Surrogate-model predictions

monoclinic hafnium(IV) oxide [P21/c], (Mo(Hf)–F(O)) defect complex; ML-HSE06 (remark: shallow levels aren't counted); (3+/2+) charge transition level above the VBM: 2.28 eV
4H-carborundum, migration of the Ni interstitial, q = +1; estimated r2SCAN; migration barrier: 1.56 eV
monoclinic zirconium(IV) oxide [P21/c], (Li(i)–Sb(Zr)) defect complex; ML-HSE06; E_bind for Fermi level at the host's own trapped hole's level (> 0 is attractive): -0.02 eV
wurtzite AlN [P63mc], C on Al's site next to interstitial C; estimated HSE06; E_bind for Fermi energy at the conduction band edge (> 0 is attractive): 2.03 eV
gallium mononitride, (N(i)–Nb(Ga)) defect complex; surrogate HSE06; E_bind for (Nb(Ga)–N(i))⁻ from Nb(Ga)⁰ + N(i)⁻ (> 0 is attractive): 1.52 eV